Surrogate-model predictions for real and hypothetical materials (not calculations)

| Formula | Space group | System | Theory | Remark | Result |
|---|---|---|---|---|---|
| V | Im$\bar{3}$m | dilute Ga impurity | ML-DFT (r2SCAN) | - | heat of solution from its element -1.0 eV |
| TiZr on amorphous SiO2 | - | - | ML-DFT (r2SCAN) | a learned potential made the glass; this method failed a lab check | effective work function 3.7 eV |
| a-Ta$_{2}$O$_{5}$-Al$_{2}$O$_{3}$ (42 mol% Al$_{2}$O$_{3}$, balance Ta$_{2}$O$_{5}$) | - | - | ML-r2SCAN+rVV10 | a learned potential made the glass | formation energy -3.1 eV/atom |
| Pt$_{3}$Sc | Pmmn | (001) slab | ML-RPBE | - | adsorption energy of OH by RPBE -0.1 eV |
| Bi$_{2}$CaSiO$_{6}$ | Cmc2$_{1}$ | - | ML-DFT (r2SCAN) | - | electronic permittivity by r2SCAN 4.4 |
| bilayer MgSe | - | - | ML-r2SCAN+rVV10 | this method failed a lab check | work of separation 0.26 J/m² |
| BPS$_{4}$ | I$\bar{4}$ | nitrogen incorporated on the sulfur sublattice | ML-hybrid DFT (HSE06) | further charges may be stable | transition level above valence band (0/-1) 0.7 eV |
| Zn$_{2}$NAt | P$\bar{3}$m1 | (0001) slab | ML-r2SCAN+D4 | - | ionization energy 5.2 eV |